Estimated by a model fitted to DFT

ZrO2, Mn_i(0), monoclinic
functional: estimated r2SCAN
migration enthalpy: 2.51 eV